Properties predicted by machine learning for real and hypothetical materials

Formula; Method; Remark; Electron barrier [eV]
AcH₂(110)/AlN(101̄0) stack; ML-r²SCAN+rVV10 with HSE06 band edges; this method failed a lab check; 2.15
Ru(0001)/InGaAs₂(100) [zincblende (110)] stack; ML-r²SCAN+rVV10 with HSE06 band edges; this method failed a lab check; -0.27
P63/mmc Hf2S(0001) on F-43m InP(110); ML-r²SCAN+rVV10 with HSE06 band edges; this method failed a lab check; 0.27
TaAs₂(201̄)/BaS(100) stack; ML-r²SCAN+rVV10 with HSE06 band edges; this method failed a lab check; 1.68
VB₂(101̄2)/ZrSiO₄(110) stack; ML-r²SCAN+rVV10 with HSE06 band edges; this method failed a lab check; 1.67
Pnma Co2Si(001) on Pmc21 AlGaN2(100) [wurtzite (11-20)]; ML-r²SCAN+rVV10 with HSE06 band edges; this method failed a lab check; 1.96
RuAl(110)/SrZn₂As₂(0001) stack, lattice match 2; ML-r²SCAN+rVV10 with HSE06 band edges; this method failed a lab check; 0.49
TaSi₂(101̄1)/InGaZnO₄(112̄0) stack; ML-r²SCAN+rVV10 with HSE06 band edges; this method failed a lab check; -0.04